Q: What does ML-HSE give for 2H-copper(I) chromite?
A: The high-frequency dielectric constant is 5.58.

Task: estimate the ML-r²SCAN result for amorphous Fe60Ni29B11 (remark: a learned potential made the glass; the modulus is about 15% above a fully relaxed glass's).
Answer: modulus of elasticity 145 GPa

Q: What does an ML model of the study of adsorption in HSE06 (starting from r²SCAN's structures) give for the Nb2Pt3 (110) surface (No. 71)?
A: The E_ads of CO (HSE06) is -2.12 eV.

Task: estimate the ML-r²SCAN+rVV10 result for MoO2(010) (P21/c) on top of IrP3(110) (Im-3) (remark: this method failed a lab check).
Answer: interfacial work of separation 1.42 J m⁻²

Q: What does ML-r²SCAN with HSE06's shift give for amorphous Ti16In11Te73 (remark: a learned potential made the glass; this method failed a lab check)?
A: The predicted optical band gap E_g from the Tauc plot is 0.85 eV.

Q: What does ML-r²SCAN give for C16H16CaO5S (No. 36)?
A: The mean linear CTE at 300 K is 19.9 10⁻⁶/K.

Q: What does ML-HSE06+SOC give for the interface of Ga0.5In0.5P with In0.75Al0.25As0.9375Sb0.0625 grown on InAs(001) (remark: this method failed a lab check)?
A: The valence band lineup (first layer measured from the second layer) is -0.03 eV.

Task: estimate the ML-r²SCAN result for Tl2Sr2O5 (No. 62).
Answer: average electron effective mass 0.35 m0

Q: What does ML-r²SCAN give for the Sc4In3Ga11N18 (100) surface (No. 36) (from the bulk band edges)?
A: The ionisation energy is 5.26 eV.

Q: What does an ML model of a dielectric-dependent hybrid+SOC give for CaSnO3/CaHfO3 on SrTiO3(001) (remark: this method failed a lab check)?
A: The conduction band lineup (second layer measured from the first layer) is 2.01 eV.

Task: estimate the ML-HSE06+SOC result for In0.3125Al0.6875P/InAs on GaAs(110) (remark: this method failed a lab check).
Answer: valence band lineup (first layer measured from the second layer) -1.19 eV

Task: estimate the ML-r²SCAN result for a dilute Fe impurity in A15 wolfram.
Answer: solution energy relative to the elemental solute 0.68 eV

Task: estimate the ML-r²SCAN result for amorphous Ge23S44Te27Se6 (remark: a learned potential made the glass).
Answer: low-frequency dielectric constant 10.2

Task: estimate the ML-r²SCAN result for AgRa2IO6 (No. 225).
Answer: predicted energy gap 0.45 eV

Q: What does ML-r²SCAN give for Nb3W on amorphous HfSiO4 (remark: a learned potential made the glass; this method failed a lab check)?
A: The EWF is 4.09 eV.

Task: estimate the ML-r²SCAN+rVV10 result for CoS2(100) (Pa-3) on top of AlInP2(001) (P-4m2) [zincblende (100)] (remark: this method failed a lab check).
Answer: interfacial work of separation 0.82 J m⁻²

Q: What does ML-r²SCAN give for Ba4Co2O7 (No. 14) (remark: without LO-TO splitting)?
A: The highest-frequency Γ mode without LO–TO splitting is 641 cm-1.

Q: What does ML-r²SCAN+rVV10 give for K2PtTeSe (No. 44) (remark: without LO-TO splitting)?
A: The highest-frequency Γ mode without LO–TO splitting is 213 cm-1.

Q: What does ML-r²SCAN+rVV10 with HSE06 band edges give for P21/m Zn3Mo2O9(10-2) on I4/mmm Ca4As2O(001)?
A: The valence band lineup (film measured from the substrate) is -3.23 eV.

Q: What does ML-r²SCAN+rVV10 give for Mg(0001) on BeAl2O4(101) (olivine structure) (remark: this method failed a lab check)?
A: The interfacial work of separation is 1.10 J m⁻².

Task: estimate the ML-r²SCAN result for the Ba5Zr2N6 (001) surface (No. 2).
Answer: ionisation energy 1.68 eV

Q: What does ML-r²SCAN with HSE06 band edges give for N on O's site in BiGaTeO6 (P312) (remark: further charges may be stable)?
A: The E(0/−) - E_VBM is 1.13 eV.

Task: estimate the ML-r²SCAN, quasi-harmonic to first order result for Cs2Ba2OTe2 (No. 139).
Answer: r2SCAN-calculated average linear thermal expansivity at T = 300 K 20.9 10⁻⁶/K

Q: What does ML-r²SCAN give for the Zr3SnCs2O9 (10-2) surface (No. 14)?
A: The surface energy is 0.67 J m⁻².